Learned estimates of DFT results:

We ran ML-r2SCAN+rVV10 shifted to the HSE06 gap on B12H9ClN4O3 [Cc, monoclinic] and found that its direct absorption onset at α = 1 μm⁻¹ is 4.8 eV.

When AlCdAsSe [P-4m2, tetragonal] is calculated with ML-r2SCAN, the B/G is 2.3.

We ran ML-r2SCAN+rVV10 and r2SCAN on Ga2Te3 [Imm2] and found that its maximum longitudinal piezoelectric strain constant is 4 pC/N.

When CaY5CoCuTe10 [P3m1] is calculated with ML-r2SCAN, the ε_2 at 2 eV excluding the intraband (Drude) term is 4.9.

When GaZn2Rh4Ru [P4/mmm, tetragonal] is calculated with ML-r2SCAN, the ε′(633 nm) is -3.

When a neutral O vacancy in Tl6MgO8 [Fm-3m] is calculated with ML-r2SCAN, the ΔM_tot per vacancy is -0.01 μB.

We ran ML-r2SCAN on Sc6Al3PtRh2 [Imm2] and found that its ρλ product along the best axis is 16 ×10⁻¹⁶ Ω m².

We ran ML-r2SCAN on Li5(ErF4)F4 [I-4] and found that its reflectance R (hν < E_g) is 0.034.

We ran ML-r2SCAN+rVV10 on Al2Ge2O5(OH)4 [P1] and found that its zone-center wavenumber ν_LO of the highest longitudinal mode is 3728 1/cm.

We ran ML-r2SCAN on Ti3Au2C2Sb [R3m] and found that its C13 is 104 GPa.

When Rh3IrAg22Y6 [P6/mmm, hexagonal] is calculated with ML-r2SCAN, the visible transmittance T_vis at a film thickness of 10 nm is 31 %.

We ran ML-r2SCAN on Sn5AgMg6 [Cmmm, orthorhombic] and found that its visible transmittance T_vis at a film thickness of 10 nm is 21 %.

We ran ML-r2SCAN on TiCaTeO6 [Ccc2, orthorhombic] and found that its clamped-ion polarisability is 13 Å³ per formula unit.

We ran ML-r2SCAN on NiMg3N [Cmcm, orthorhombic] and found that its C33 is 163 GPa.

We ran ML-r2SCAN+rVV10 on BaV2F12 [P-1, triclinic] and found that its minimal lattice thermal conductivity (k_min) is 0.70 W/(m·K).

We ran ML-r2SCAN shifted to the HSE06 gap on Sr2H3Br [P-3m1, trigonal] and found that its direct absorption onset at α = 10 μm⁻¹ is 4.0 eV.

We ran ML-r2SCAN on Al2Sr5N4 [R3m, rhombohedral] and found that its C12 is 34 GPa.

When Pd3Zn2O8 [P1, triclinic] is calculated with ML-r2SCAN+U, the Debye temperature from the first moment of the phonon density of states is 730 K.

We ran ML-r2SCAN+rVV10 on Sn2Ag4ZnBeTe8 [I-4, tetragonal] and found that its phonon free energy F_ph(600 K) is -227 meV/atom.

We ran ML-r2SCAN+rVV10 shifted to the HSE06 gap on C6H6NO6PBi [P21/m] and found that its double refraction for 589 nm light is 0.3.

When HfCuF6 [C2/c, monoclinic] is calculated with ML-r2SCAN shifted to the HSE06 gap, the optical anisotropy Δn in the long-wavelength limit is 0.03.

We ran ML-r2SCAN+rVV10 on PtNd7Sb12 [R-3, rhombohedral] and found that its C44 is 32 GPa.

We ran ML-r2SCAN on Ca4Co14Ge12B2Pt [P-31m, trigonal] and found that its Poisson coefficient is 0.26.

When USi [R-3m] is calculated with ML-r2SCAN+rVV10, the ε_2 at 2 eV excluding the intraband (Drude) term is 20.